# Properties predicted by machine learning for known or invented materials

ML-r2SCAN+rVV10 with HSE06 band edges run on Pt(100) (Fm-3m)/Y3Al5O12(100) (Ia-3d) (remark: this method failed a lab check) finished: Ec − EF at the interface = 3.05 eV
ML-r2SCAN+rVV10 with HSE06 band edges run on P6/mmm NbAu2(11-20) on F-43m AlSb(111)A, fit 3 (remark: this method failed a lab check) finished: Ec − EF at the interface = 0.96 eV
ML-r2SCAN+rVV10 with HSE06 band edges run on Fm-3m NdS(100) on Fd-3m ZnGa2O4(110) (remark: this method failed a lab check; 4f levels left out) finished: Ec − EF at the interface = 0.37 eV
ML-r2SCAN+rVV10 with HSE06 band edges run on PdSb2(100) (Pa-3)/MgGeN2(010) (Pna21) (remark: this method failed a lab check) finished: Ec − EF at the interface = 1.86 eV
ML-r2SCAN+rVV10 with HSE06 band edges run on Im-3m Fe(110) on Cmcm AgCuS(001) (remark: this method failed a lab check) finished: Ec − EF at the interface = 0.69 eV
ML-r2SCAN+rVV10 with HSE06 band edges run on RhTe(10-10) (P63/mmc)/PbS(110) (Fm-3m) (remark: this method failed a lab check) finished: Ec − EF at the interface = 0.26 eV
ML-r2SCAN+rVV10 with HSE06 band edges run on Pd4Se(001) (P-421c)/BaHI(001) (P4/nmm) (remark: this method failed a lab check) finished: Ec − EF at the interface = 1.68 eV
ML-r2SCAN+rVV10 with HSE06 band edges run on NbN(100) (Fm-3m)/Bi2O2Se(101) (I4/mmm) (remark: this method failed a lab check) finished: Ec − EF at the interface = -0.70 eV
ML-r2SCAN+rVV10 with HSE06 band edges run on Pm-3m YPt3(100) on P-3m1 AgScSe2(10-10) (remark: this method failed a lab check) finished: Ec − EF at the interface = 0.80 eV
ML-r2SCAN+rVV10 with HSE06 band edges run on TmIn3(110) (Pm-3m)/AgScO2(01-12) (R-3m) (remark: this method failed a lab check; 4f levels left out) finished: Ec − EF at the interface = 0.77 eV
ML-r2SCAN+rVV10 with HSE06 band edges run on Pm-3m MgPd(110) on Fm-3m CaO(100) (remark: this method failed a lab check) finished: Ec − EF at the interface = 2.19 eV
ML-r2SCAN+rVV10 with HSE06 band edges run on Ti(0001) (P63/mmc)/HfS2(0001) (P-3m1) (remark: this method failed a lab check) finished: Ec − EF at the interface = 0.23 eV
ML-r2SCAN+rVV10 with HSE06 band edges run on Fm-3m Pt(110) on P-3m1 CaMg2N2(10-11) (remark: this method failed a lab check) finished: Ec − EF at the interface = 2.08 eV
ML-r2SCAN+rVV10 with HSE06 band edges run on Ca(110) (Fm-3m)/Cd2GeAs4(100) (Pnma) (remark: this method failed a lab check) finished: Ec − EF at the interface = 0.15 eV
ML-r2SCAN+rVV10 with HSE06 band edges run on YPt3(100) (Pm-3m)/PbTiO3(100) (P4mm) (remark: this method failed a lab check) finished: Ec − EF at the interface = 0.40 eV
ML-r2SCAN+rVV10 with HSE06 band edges run on P-421c Pd4Se(001) on Cmcm Ta3N5(001) (remark: this method failed a lab check) finished: Ec − EF at the interface = 0.83 eV
ML-r2SCAN+rVV10 with HSE06 band edges run on TiSi2(010) (Cmcm)/Sb2TeSe2(0001) (R3m) (remark: this method failed a lab check) finished: Ec − EF at the interface = -0.29 eV
ML-r2SCAN+rVV10 with HSE06 band edges run on Ag(110) (Fm-3m)/MoTe2(0001) (P63/mmc) (remark: this method failed a lab check) finished: Ec − EF at the interface = 0.28 eV
ML-r2SCAN+rVV10 with HSE06 band edges run on P4/mmm TiAl(101) on I-42m NiSi3P4(102) (remark: this method failed a lab check) finished: Ec − EF at the interface = 0.41 eV
ML-r2SCAN+rVV10 with HSE06 band edges run on V(100) (Im-3m)/ScPtSb(100) (F-43m) (remark: this method failed a lab check) finished: Ec − EF at the interface = 0.86 eV
ML-r2SCAN+rVV10 with HSE06 band edges run on PrCd(110) (Pm-3m)/ScAlN2(010) (Pmc21) [wurtzite (10-10)] (remark: this method failed a lab check; 4f levels left out) finished: Ec − EF at the interface = 1.77 eV
ML-r2SCAN+rVV10 with HSE06 band edges run on Ti3InN(100) (Pm-3m)/CaZnF4(001) (I41/a) (remark: this method failed a lab check) finished: Ec − EF at the interface = 1.25 eV
ML-r2SCAN+rVV10 with HSE06 band edges run on W(110) (Pm-3n)/Sr2B2O5(001) (P21/c) (remark: this method failed a lab check) finished: Ec − EF at the interface = 1.54 eV
ML-r2SCAN+rVV10 with HSE06 band edges run on Hf3Ge2(111) (P4/mbm)/SrZnO2(001) (Pnma) (remark: this method failed a lab check) finished: Ec − EF at the interface = 0.43 eV